TlPbI2Br in Cmcm / ML-r²SCAN + spin-orbit coupling / k-linear conduction-band spin-splitting coefficient 0.0000 eV Å
HgGaScS₃Se in P1 / ML-r²SCAN+rVV10 and r²SCAN / piezoelectric coefficient d33 maximized over crystal orientation 8.7 pC/N
Sc₂NiSi₆ in Cmmm / ML-r2SCAN / elastic constant C11 233 GPa
Rb₆Hf₂₄As₂Se₃S in C2/m / ML-r²SCAN+rVV10 / vibrational free energy at 50 K 21.2 meV per atom